Machine-learning estimates, not calculations

## TaAs(101)/PbS(100)
ML-estimated r2SCAN+rVV10 results
remark: this method failed a lab check: work of separation
interfacial work of separation: 1.11 J m⁻²

## ZrMo₂(100)/PtAl(100)
ML-estimated r2SCAN+rVV10 results
interfacial work of separation: 3.43 J m⁻²

## InP(110)/rhombohedral CuAlO₂(011̄2)
ML-estimated r2SCAN+rVV10 results
interfacial work of separation: 0.83 J m⁻²

## B₁₃C₂(011̄2)/SnO(001)
ML-estimated r2SCAN+rVV10 results
remark: this method failed a lab check: work of separation
interfacial work of separation: 2.2 J m⁻²

## ZrGe(010)/YTaO₄(001)
ML-estimated r2SCAN+rVV10 results
remark: this method failed a lab check: work of separation
interfacial work of separation: 1.53 J m⁻²

## Al(111)/BiOBr(001)
ML-estimated r2SCAN+rVV10 results
remark: this method failed a lab check: work of separation
interfacial work of separation: 0.3 J m⁻²

## I4/mmm NbPd3(112) on P42/mnm TaO2(110)
ML-estimated r2SCAN+rVV10 results
interfacial work of separation: 1.88 J m⁻²

## Pt₃Si(101̄)/Mg₂Si(110)
ML-estimated r2SCAN+rVV10 results
remark: this method failed a lab check: work of separation
interfacial work of separation: 2.87 J m⁻²

## Ba₃Nb₂O₈(0001)/AlN(0001)A
ML-estimated r2SCAN+rVV10 results
interfacial work of separation: 2.47 J m⁻²

## LuPd(110)/Bi₂O₂Se(103)
ML-estimated r2SCAN+rVV10 results
remark: this method failed a lab check: work of separation
interfacial work of separation: 2.19 J m⁻²

## P-6m2 WC(11-20) on P63/mmc Tm(10-10)
ML-estimated r2SCAN+rVV10 results
interfacial work of separation: 3.96 J m⁻²

## NbAs₂(201̄)/RbO(011)
ML-estimated r2SCAN+rVV10 results
remark: this method failed a lab check: work of separation
interfacial work of separation: 0.56 J m⁻²